amorphous Ge81La12Y7 oxynitride with 32% N / ML-r2SCAN+rVV10 (remark: a learned potential made the glass) / elastic modulus (E): 91 GPa